Estimates for ideal, clean interfaces

hexagonal Na₃As(0001) deposited on hexagonal perovskite Ba₅Nb₄O₁₅(0001)
functional: ML-predicted r2SCAN+rVV10
work of separation: 0.94 J/m²

Fm-3m ThSe(100) on Fm-3m Yb(100)
functional: ML-predicted r2SCAN+rVV10
work of separation: 1.05 J/m²

hexagonal SrAgP(0001) deposited on trigonal BaMg₂P₂(0001)
functional: ML-predicted r2SCAN+rVV10
work of separation: 1.42 J/m²

CsCl-type SmRh(111) deposited on cubic BaMoO₃(111)
functional: ML-predicted r2SCAN+rVV10
work of separation: 3.25 J/m²

AgMg(110) coating on scheelite-type HfGeO₄(112)
functional: ML-predicted r2SCAN+rVV10
remark: this method failed a lab check: a work of adhesion's change between two substrates
work of separation: 1.88 J/m²

β′-TaRu(101) deposited on Td-WTe₂(001)
functional: ML-predicted r2SCAN+rVV10
work of separation: 1.54 J/m²

Im-3m V(110) on Ccce AuSn4(001)
functional: ML-predicted r2SCAN+rVV10
work of separation: 2.84 J/m²

Pm-3m TbMg(100) on Im-3m Na(100)
functional: ML-predicted r2SCAN+rVV10
work of separation: 0.9 J/m²

Pm-3m MgAg(110) on I41md TaAs(103)
functional: ML-predicted r2SCAN+rVV10
work of separation: 1.63 J/m²

orthorhombic VB(001) deposited on orthorhombic Ag₂BaSnSe₄(010)
functional: ML-predicted r2SCAN+rVV10
remark: this method failed a lab check: work of separation
work of separation: 1.87 J/m²

γ′-Cu₃Al(001) deposited on cubic GaP(110)
functional: ML-predicted r2SCAN+rVV10
remark: this method failed a lab check: work of separation
work of separation: 1.5 J/m²

tetragonal KrF₂(101) deposited on rhombohedral LaCuO₂(011̄2)
functional: ML-predicted r2SCAN+rVV10
work of separation: 2.19 J/m²